Machine-learning estimates, not calculations

Q: What does ML-HSE give for Zr on In's site next to interstitial Ni in bixbyite In2O3 (space group Ia-3) (remark: shallow levels aren't counted)?
A: The Ec − ε(+3/+2) is 0.91 eV.

Task: estimate the ML-estimated HSE result for the Li–vacancy complex (Li_La–V_O) in hexagonal lanthanum oxide (remark: shallow levels aren't counted).
Answer: Ec − ε(-2/-4) 0.07 eV

Task: estimate the ML-predicted HSE result for the Na–Ni complex (Naᵢ–Niᵢ) in beta-gallium oxide (space group C2/m, #12) (remark: shallow levels aren't counted).
Answer: Ec − ε(+3/+2) 2.03 eV

Task: estimate the ML-predicted HSE result for the Ge–Zr complex (Ge_Zr–Zr_O) in monoclinic zirconia (remark: shallow levels aren't counted).
Answer: Ec − ε(+4/+2) 2.44 eV